Rough figures, taken from calculations and perturbed at random

Q: What does approximate HSE06 give for a nearest-neighbor pair of an extra, interstitial fluorine atom and niobium replacing a hafnium atom in monoclinic HfO2 (remark: Nb_Hf–F_i can rearrange into a lower defect; the host may rearrange around F_i(0); F_i can rearrange into a lower defect)?
A: The binding energy (positive if they attract) (between neutral defects) is 2.4 eV.